Surrogate-model predictions for materials that may not exist (not calculations):

According to ML-r2SCAN+U, F6InTa in R-3, #148 has a G-modulus of 5.3 GPa.
At the ML-DFT (r2SCAN) level, Hf4SiC2P in P-6m2 shows a G-modulus of 122 GPa.
According to ML-DFT (r2SCAN), O7Pd2Tl2 in Fd-3m, #227 has a G-modulus of 88 GPa.
At the ML-r2SCAN+rVV10 level, GeNb2Te4 in P2_1/c, #14 shows a G-modulus of 26.0 GPa.